These calculated values have been blurred a little, so none is exact

[approximate HSE06] wurtzite GaN, C on N's site next to Ca on Ga's site: fixed-charge binding energy (q = +2) = 2.68 eV
[approximate HSE06] Hf0.5Zr0.5O2 in hafnia's polar orthorhombic form, with Hf and Zr in alternate (001) planes, complex of Sr on the Hf site and substitutional Y on the Hf sublattice: 0/-1 level, VBM-referenced = 0.75 eV